* amorphous Ta59Ti31Si10 oxide: ML-r2SCAN+rVV10 (remark: a learned potential made the glass) mass per unit volume 6.1 g/cm³
* amorphous AlSiYOxNy (Al:Si:Y = 41:35:24, O:N = 28:72): ML-r2SCAN+rVV10 (remark: a learned potential made the glass) mass per unit volume 3.7 g/cm³
* amorphous In16Te62Se22: ML-r2SCAN+rVV10 (remark: a learned potential made the glass) mass per unit volume 5.6 g/cm³
* amorphous Sr40W34Ta26 oxide: ML-r2SCAN+rVV10 (remark: a learned potential made the glass) mass per unit volume 6.0 g/cm³
* amorphous Si0.76Lu0.12Al0.12O1.88: ML-r2SCAN+rVV10 (remark: a learned potential made the glass) mass per unit volume 3.0 g/cm³
* amorphous Co–Sc (90 at.% Co and 10 at.% Sc): ML-r2SCAN (remark: a learned potential made the glass) mass per unit volume 8.0 g/cm³
* amorphous In0.49Ga0.44Bi0.07O1.5: ML-r2SCAN+rVV10 (remark: a learned potential made the glass) mass per unit volume 6.4 g/cm³
* amorphous Ge53As21Se26: ML-r2SCAN+rVV10 (remark: a learned potential made the glass) mass per unit volume 4.9 g/cm³